Rough figures, taken from calculations and perturbed at random.

The value we adopt for the approximate r²SCAN+rVV10 with HSE06 band edges conduction band step from MoTe2 to HfNBr of the hafnium nitride bromide/molybdenum ditelluride vdW heterojunction is about -0.6 eV.
System: Sn on In's site next to interstitial H in zinc-blende InP (F-43m); functional: approximate HSE06; pair binding energy ((Sn_In-H_i)^× formed from Sn_In^• + H_i′, positive = bound): about 0.84 eV.
Within the approximate r2SCAN approximation, the E_seg (relative to bulk GaAs) for the Cu interstitial at the interface between GaAs and the Ge(110) substrate (2D concentration of 1.46×10¹⁴ atoms per cm²) (remark: another sort of site lies lower) takes the value -0.17 eV.
We consider LaGaO3/KNbO3 on SrTiO3(001) (remark: this method failed a lab check: barrier for electrons), for which the approximate dielectric-dependent hybrid + SOC conduction band step from LaGaO3 to KNbO3 is -2.66 eV.
In this work, the transition level ε(-/2-) measured from the VBM for the Cl–N complex (Cl_O–N_O) in monoclinic ZrO2 (remark: at or just beyond a band edge in HSE06) at the approximate HSE06 level is 5.4 eV.
The approximate r²SCAN+rVV10 with HSE06 band edges value of the conduction band step from YN to SrTiO3 for Pm-3m SrTiO3(100) on Fm-3m YN(100) is 1.04 eV.
In the approximate HSE06 description of the Hf–Zr complex (Hf_Al–Zr_Al) in α-Al2O3 (R-3c), the transition level ε(2+/+) measured down from the CBM is about 3.3 eV.
In the case of a-Y0.5Zr0.5O1.27N0.32 on a 4H-SiC substrate (remark: a learned potential made the glass; this method failed a lab check: barrier for electrons), the conduction band step from 4H-SiC to Y0.5Zr0.5O1.27N0.32 from approximate r²SCAN with hybrid band edges is about -0.13 eV.
With the approximate r2SCAN functional, the E_seg (relative to bulk Si0.75Ge0.25) for the Si/Si0.75Ge0.25(001) heterojunction with Li incorporated interstitially at the interface (2D concentration of 1.66×10¹⁴ atoms per cm²) (remark: the alloy is an ordered stand-in) works out to 0.03 eV.
For the O–Sc complex (O_N–Sc_Al) in wurtzite AlN (P6_3mc), approximate HSE06 gives the pair binding energy (neutral pair from neutral constituents, positive = bound) as about 1.22 eV.
Estimated energy of segregation from the silicon interior to the interface for substitutional Zn on Ge or Si sites at the Si0.75Ge0.25/Si(001) interface (2D concentration of 1.69×10¹⁴ atoms per cm²) (remark: the alloy is an ordered stand-in) (approximate HSE06): -0.3 eV.
